Estimated by a model fitted to DFT

| formula | space group | system | method | result |
|---|---|---|---|---|
| zinc-blende SiGe | F-43m, no. 216 | Cu_i-Vac_Si complex, chemically ordered alloy | estimated HSE06 | binding energy (positive if they attract) (v_Si(-2) + Cu_i(+1) → v_Si–Cu_i(-1)) 1.75 eV |
| monoclinic ZrO2 | - | Ta_Zr-Nb_Zr complex | ML-estimated HSE06 | binding energy (positive if they attract) (Nb_Zr(0) + Ta_Zr(+1) → Nb_Zr–Ta_Zr(+1)) 0.06 eV |
| diamond-cubic Ge | Fd-3m | As on Ge's site next to interstitial Li | ML-estimated HSE06 | binding energy (positive if they attract) (As_Ge(+1) + Li_i(+1) + 2 e⁻ → As_Ge–Li_i(0)) 0.05 eV |
| hafnium zirconium oxide HfZrO4 | Pc, no. 7 | Ga_Zr-Be_Zr complex, chemically ordered alloy | surrogate HSE06 | binding energy (positive if they attract) (Be_Zr(-2) + Ga_Zr(-3) → Be_Zr–Ga_Zr(-5)) -0.21 eV |
| diamond cubic Si | Fd-3m | Sb on Si's site next to interstitial Mn | ML-HSE06 | binding energy (positive if they attract) (Fermi level at the conduction band's bottom) 0.2 eV |
| 4H-SiC | - | N_i-Cl_i complex | estimated HSE06 | binding energy (positive if they attract) (Fermi level at mid-gap) 1.75 eV |
| m-HfO2 | - | H_i-Br_O complex | ML-estimated HSE06 | binding energy (positive if they attract) (between neutral defects) 3.19 eV |
| hafnon (HfSiO4) | - | Ni_i-Nb_Hf complex | surrogate HSE06 | binding energy (positive if they attract) (Nb_Hf(+1) + Ni_i(+1) → Nb_Hf–Ni_i(+2)) -0.23 eV |
| MgO | Fm-3m | C on O's site next to interstitial Cl | surrogate HSE06 | binding energy (positive if they attract) (C_O(-1) + Cl_i(-1) → C_O–Cl_i(-2)) 0.82 eV |
| low quartz (SiO2) | - | Cu_i-Lu_Si complex | ML-HSE06 | binding energy (positive if they attract) (Lu_Si(-1) + Cu_i(-1) → Lu_Si–Cu_i(-2)) -0.08 eV |
| indium gallium zinc oxide InGaZnO4 | P2/m, no. 10 | O_Zn-Ge_Zn complex, chemically ordered alloy | ML-HSE06 | binding energy (positive if they attract) (Ge_Zn(+2) + O_Zn(0) → Ge_Zn–O_Zn(+2)) 0.48 eV |
| cubic In2O3 | - | K_i-F_i complex | ML-estimated HSE06 | binding energy (positive if they attract) (F_i(0) + K_i(+1) → F_i–K_i(+1)) 0.28 eV |